Within ML-r²SCAN, Rb2Sr2Nb2Mo2Ir9O13 [R-3m] is found to have a largest local moment of 0.30 μB.

Co32Si15Al [Cm] was studied in ML-r²SCAN, where its largest local moment equals 1.5 μB.

Within ML-r²SCAN, Mn<sub>2</sub>LiO<sub>6</sub> [P-31m, no. 162] is found to have a largest local moment of 2.2 μB.

CoRuIrGe [F-43m] was studied in ML-r²SCAN, where its largest local moment equals 2.0 μB.

Within ML-HSE, Ni<sub>2</sub>Si<sub>3</sub>O<sub>8</sub> [C2/m, no. 12] is found to have a largest local moment of 1.7 μB.

Within ML-HSE, LiCa7V15AsO32 [Cm] is found to have a largest local moment of 1.7 μB.

Co<sub>2</sub>Si<sub>3</sub>Ge<sub>3</sub>Rh<sub>2</sub> [P6<sub>3</sub>mc, no. 186] was studied in ML-r²SCAN, where its largest local moment equals 0.4 μB.

Within ML-r²SCAN+U, vanadium(II) phosphate [C2/m, no. 12] is found to have a largest local moment of 2.2 μB.